# Approximate values from a learned model (not first-principles results)

compound; method; remark; ΔEf [eV atom⁻¹]
amorphous hafnium potassium zinc oxide (K/(Hf+K+Zn) = 0.42, Zn/(Hf+K+Zn) = 0.12); ML-r2SCAN+rVV10; a learned potential made the glass; -3.0